Learned estimates of DFT results for real and hypothetical materials:

When the (010) surface of Ga2Co4CuPd2Pt6 (space group Pm) is calculated with ML-DFT-r2SCAN, the specific surface energy is 1.69 J m-2.

We ran ML-HSE06 + spin-orbit coupling on the Ga<sub>0.3125</sub>Al<sub>0.6875</sub>As<sub>0.9375</sub>Sb<sub>0.0625</sub>/CdS heterojunction, coherently strained to (001)-oriented Zn<sub>0.625</sub>Cd<sub>0.375</sub>Se (remark: this method failed a lab check) and found that its valence band offset ΔE<sub>v</sub> (positive if lower in CdS) is 1.31 eV.